Values estimated by a neural network for real and hypothetical materials (not first-principles results)

When the InSe (0001) (P-6m2)/CuScS2 (11-20) (P3m1) interface is calculated with ML-r2SCAN+rVV10 with HSE06 band edges, the VBO (InSe relative to CuScS2) is -0.55 eV.

When the (1 0 0) facet of monoclinic Ba2Sc2O5 (barium scandium oxide) (P21/c) (from the bulk band edges) is calculated with ML-r2SCAN meta-GGA, the ionization potential (IP) is 4.59 eV.

We ran ML-r2SCAN+rVV10 with HSE06 band edges on MoP (10-10) (P-6m2)/CaO (100) (Fm-3m) (remark: this method failed a lab check) and found that its electron Schottky barrier is 4.25 eV.

We ran ML-HSE06 hybrid DFT on an aluminum vacancy in β-lithium aluminium oxide (remark: further charges may be stable) and found that its (+/0) CTL above the VBM is 1.62 eV.